Compound; Symmetry; Method; Remark; Result
monoclinic MgCr2Te2Se2; C2; ML-r2SCAN+rVV10; -; m_h* 0.63 m_e
1L MoSe2 contacted by NbC(100); -; ML-r2SCAN+rVV10 with HSE06 band edges; this method failed a lab check; n-type Schottky barrier height 0.30 eV
CoGaAl; F-43m; ML-DFT-r2SCAN; -; bulk elastic modulus 122 GPa
Pnma SrTa2O6(100) on F-43m GaAs(100), fit 2; -; ML-r2SCAN+rVV10 with HSE06 band edges; -; valence-band edge of SrTa2O6 above that of GaAs -4.60 eV